Machine-learning estimates, not calculations

## SrZrO$_{3}$(110) (Pm$\bar{3}$m)/CuAlO$_{2}$(01$\bar{1}$2) (R$\bar{3}$m)
surrogate r²SCAN+rVV10 results
separation work: 1.6 J/m2

## NaInSe$_{2}$(10$\bar{1}$4) (R$\bar{3}$m)/NaF(100) (Fm$\bar{3}$m)
surrogate r²SCAN+rVV10 results
separation work: 0.3 J/m2

## TmTl(111) (Pm$\bar{3}$m)/SrPd$_{5}$(10$\bar{1}$0) (P6/mmm)
surrogate r²SCAN+rVV10 results
separation work: 3.7 J/m2

## Ta$_{2}$C(01$\bar{1}$1) (P$\bar{3}$m1)/NiB(010) (Cmcm)
surrogate r²SCAN+rVV10 results
separation work: 3.7 J/m2

## LaCuO$_{2}$(01$\bar{1}$2) (R$\bar{3}$m)/GeSe(100) (Pnma)
surrogate r²SCAN+rVV10 results
separation work: 0.6 J/m2

## ZnO(0001)A (P6$_{3}$mc)/MgPSe$_{3}$(0001) (R$\bar{3}$)
surrogate r²SCAN+rVV10 results
separation work: 1.1 J/m2

## Pt(111) (Fm$\bar{3}$m)/As$_{2}$Te$_{3}$(001) (C2/m)
surrogate r²SCAN+rVV10 results
remark: this method failed a lab check: work of separation
separation work: 2.1 J/m2

## MoSi$_{2}$(101) (I4/mmm)/Cu(100) (Fm$\bar{3}$m)
surrogate r²SCAN+rVV10 results
separation work: 3.3 J/m2

## K$_{3}$OI(100) (Pm$\bar{3}$m)/PbF$_{2}$(111) (Fm$\bar{3}$m)
surrogate r²SCAN+rVV10 results
separation work: 1.1 J/m2

## Pnnm CaCl2(010) on C2/c Al2Ge2O7(11-1)
surrogate r²SCAN+rVV10 results
separation work: 0.6 J/m2

## LaGaO$_{3}$(001) (Pnma)/SrTa$_{2}$O$_{6}$(100) (Pnma)
surrogate r²SCAN+rVV10 results
separation work: 2.6 J/m2

## YB$_{6}$(110) (Pm$\bar{3}$m)/SnS(100) (Pnma)
surrogate r²SCAN+rVV10 results
remark: this method failed a lab check: work of separation
separation work: 0.9 J/m2

## NdZn(111) (Pm$\bar{3}$m)/La$_{2}$O$_{3}$(0001) (P$\bar{3}$m1)
surrogate r²SCAN+rVV10 results
remark: this method failed a lab check: work of separation
separation work: 1.3 J/m2

## CoGa$_{3}$(100) (P4$_{2}$/mnm)/Sm(0001) (P6$_{3}$/mmc)
surrogate r²SCAN+rVV10 results
separation work: 2.9 J/m2

## Fd-3m PrPt2(110) on Pnma Ru2Si(010)
surrogate r²SCAN+rVV10 results
separation work: 3.7 J/m2

## Cu(110) (Fm$\bar{3}$m)/Rb$_{2}$SnCl$_{6}$(111) (Fm$\bar{3}$m)
surrogate r²SCAN+rVV10 results
remark: this method failed a lab check: work of separation
separation work: 1 J/m2